Output of a DFT surrogate for possibly hypothetical materials (not first-principles results).

With ML-r²SCAN+rVV10 with HSE06 band edges, we obtain for Al on the Be site (AlBe) in cubic BeCd3Se4 (#215) (in the growth that favours it most) (remark: further charges may be stable) a defect formation energy at mid-gap of -0.70 eV. With ML-r²SCAN+rVV10 with HSE06 band edges, we obtain for I on the Te site (ITe) in orthorhombic CsLiTe (#62) (in the growth that favours it most) (remark: further charges may be stable) a defect formation energy at mid-gap of -0.15 eV.